BiCd2LiTe4 (Cm) by ML-r2SCAN+rVV10 → hole mass 0.60 m_e